Values estimated by a neural network for materials that may not exist (not first-principles results):

1. TbAsO₄(100) [I4₁/amd] deposited on SrMg₂Bi₂(0001) [P3̄m1]: ML-r2SCAN+rVV10 (remark: this method failed a lab check) interfacial work of separation 0.80 J/m²
2. Rh(110) [Fm3̄m] deposited on CdZnTe₂(112) [P4̄m2] [zincblende (110)], coincidence cell 3: ML-r2SCAN+rVV10 (remark: this method failed a lab check) interfacial work of separation 2.42 J/m²
3. PbS(100) [Fm3̄m] deposited on ScAl₃C₃(0001) [P6₃/mmc]: ML-r2SCAN+rVV10 (remark: this method failed a lab check) interfacial work of separation 1.48 J/m²
4. P42/mnm MnF2(100) on Fd-3m ZnGa2O4(110), fit 2: ML-r2SCAN+rVV10 (remark: this method failed a lab check) interfacial work of separation 1.42 J/m²
5. LiF(100) [Fm3̄m] deposited on Ce₃BiO₃(100) [C2/m]: ML-r2SCAN+rVV10 (remark: this method failed a lab check) interfacial work of separation 0.46 J/m²
6. Ca₂SiO₄(100) [Pnma] deposited on Nb₄AlC₃(0001) [P6₃/mmc]: ML-r2SCAN+rVV10 (remark: this method failed a lab check) interfacial work of separation 1.37 J/m²
7. CaMg₂Sb₂(0001) [P3̄m1] deposited on Al₂O₃(011̄2) [R3̄c], coincidence cell 2: ML-r2SCAN+rVV10 (remark: this method failed a lab check) interfacial work of separation 1.01 J/m²
8. MoTe₂(0001) [P6₃/mmc] deposited on AlF₃(011̄2) [R3̄c]: ML-r2SCAN+rVV10 (remark: this method failed a lab check) interfacial work of separation 0.20 J/m²
9. P6/mmm TaB2(10-11) on P21/c ZrO2(110): ML-r2SCAN+rVV10 (remark: this method failed a lab check) interfacial work of separation 1.40 J/m²
10. KBr(100) [Fm3̄m] deposited on NbAs(103) [I4₁md]: ML-r2SCAN+rVV10 (remark: this method failed a lab check) interfacial work of separation 0.34 J/m²
11. Zr(101̄1) [P6₃/mmc] deposited on SrGd₂O₄(001) [Pnma]: ML-r2SCAN+rVV10 (remark: this method failed a lab check) interfacial work of separation 1.93 J/m²
12. ScGe(010) [Cmcm] deposited on TlCl(110) [Pm3̄m], coincidence cell 2: ML-r2SCAN+rVV10 (remark: this method failed a lab check) interfacial work of separation 1.00 J/m²
13. NiAl(110) [Pm3̄m] deposited on LaNi₂(110) [Fd3̄m]: ML-r2SCAN+rVV10 (remark: this method failed a lab check) interfacial work of separation 2.94 J/m²
14. YGe₃(010) [Cmcm] deposited on CrB₄(001) [Pnnm]: ML-r2SCAN+rVV10 (remark: this method failed a lab check) interfacial work of separation 3.26 J/m²
15. GaN(101̄0) [P6₃mc] deposited on Cu₂ZnSnS₄(100) [I4̄]: ML-r2SCAN+rVV10 (remark: this method failed a lab check) interfacial work of separation 1.10 J/m²
16. HfO₂(010) [Pbca] deposited on HfS₂(0001) [P3̄m1]: ML-r2SCAN+rVV10 (remark: this method failed a lab check) interfacial work of separation 0.41 J/m²